Surrogate-model predictions

ML-estimated HSE06 predicts that a complex of Sc on the Al sublattice and one P atom in place of a host N atom at nearest-neighbour separation in wurtzite AlN (remark: shallow levels aren't counted) has a transition level above valence band (+1/0) of 1.16 eV.